Calculated results with some random noise added

## monoclinic HfO2 (space group P21/c), nearest-neighbor pair of yttrium in place of one hafnium atom and a Si_Hf substitution
approximate HSE06 results
charge-neutral pair binding energy: 1.1 eV